These calculated values have been blurred a little, so none is exact

According to approximate HSE06, a pair made of a Na atom occupying a Zn lattice site and a Zn-site vacancy (Na_Zn–V_Zn) in wurtzite zinc oxide (remark: the host may rearrange around Na_Zn–v_Zn(0); a level of Na_Zn may be missing) has a binding energy (positive if they attract) (between neutral defects) of 1.28 eV. According to approximate HSE06, diffusion of interstitial Ar in zinc-blende aluminum arsenide (q = 0) has a migration barrier (in all three dimensions) of 1.42 eV. According to approximate HSE06, a vacancy of O next to interstitial H in anatase TiO2 [I41/amd] (remark: the atom fills the vacancy) has a transition level above valence band (+3/+1) of 3.63 eV. At the approximate HSE06 level, diffusion of interstitial Sb in ordered zinc-blende Si0.5Ge0.5 (q = -1) shows a migration barrier (within the (1 -1 -1) plane) of 0.85 eV. At the approximate HSE06 level, C on O's site next to C on O's site in β-Ga2O3 [C2/m] shows a binding energy (positive if they attract) (between neutral defects) of 2.14 eV. At the approximate HSE06 level, a pair made of a Ca atom occupying a Zr lattice site and a Ta atom occupying a Zr lattice site (Ca_Zr–Ta_Zr) in monoclinic zirconia shows a binding energy (positive if they attract) (Ca_Zr(-2) + Ta_Zr(0) → Ca_Zr–Ta_Zr(-2)) of 0.28 eV. According to approximate HSE06, a pair made of a Mg atom occupying a Ga lattice site and an O atom occupying a P lattice site (Mg_Ga–O_P) in zinc-blende gallium phosphide [F-43m, no. 216] has a binding energy (positive if they attract) (Mg_Ga(-1) + O_P(+1) → Mg_Ga–O_P(0)) of 1.57 eV. According to approximate HSE06, a pair made of a Ti atom occupying an Al lattice site and a Zn atom occupying an Al lattice site (Ti_Al–Zn_Al) in α-alumina [R-3c, no. 167] has a binding energy (positive if they attract) (Ti_Al(+1) + Zn_Al(0) → Ti_Al–Zn_Al(+1)) of 0.02 eV. According to approximate HSE06, a pair made of a substitutional B impurity and a Mn interstitial defect (B_Si–Mn_i) in diamond cubic silicon has a binding energy (positive if they attract) (B_Si(-1) + Mn_i(+2) → B_Si–Mn_i(+1)) of 0.83 eV. At the approximate HSE06 level, a pair made of a Cd atom occupying an In lattice site and a Se atom occupying a P lattice site (Cd_In–Se_P) in zinc-blende indium phosphide shows a binding energy (positive if they attract) (between neutral defects) of 1.69 eV. At the approximate HSE06 level, a pair made of a Zr atom occupying an In lattice site and a native O interstitial (Zr_In–O_i) in c-indium oxide shows a binding energy (positive if they attract) (Fermi level at mid-gap) of 0.67 eV. At the approximate HSE06 level, Si on La's site next to interstitial H in hexagonal La2O3 [P-3m1] shows a binding energy (positive if they attract) (Fermi level at mid-gap) of 0.56 eV.